Estimates, from a fitted model

For each compound: ML-estimated total thermal conductivity [W/(cm K)]; ML-estimated mean atomic volume [Å³/atom]
Cu0.75Ag0.2In0.47Ga0.53Te2 [I-42d]: 0.0195 28.8
GdSbAu: 0.0164 24.2
NaAlGe3O8: 0.0273 12.58
Rb3ZnGeBP4: 0.0153 26.5
Mg2GeMo3C3: 0.132 12.78
RbCoGeO4: 0.0270 15.67
MgSe0.85Te0.15: 0.0334 26.2
CuLiS: 0.0214 14.47
Sm3Cr5O12 [Ia-3d]: 0.054 11.62
BNaSc6Te11: 0.0109 28.6
RbBi2Ag3S5: 0.00313 24.4
Rb2Te5 [P2_12_12_1]: 0.0064 39.5
NaGaSe2: 0.0162 24.2
Li2Tl2B10O17: 0.0189 11.38
Pr6Mg2Ti6Si2O27: 0.0165 12.12
Rb3Bi2Br6Cl3: 0.00267 35.3